1. cubic hafnium nitride (100) on top of tetragonal MnIr(112): ML-r²SCAN+rVV10 work function difference (HfN minus MnIr) -2.25 eV
2. Fm-3m LaSe(100) on Fm-3m TiN(100): ML-r²SCAN+rVV10 work function difference (LaSe minus TiN) -0.50 eV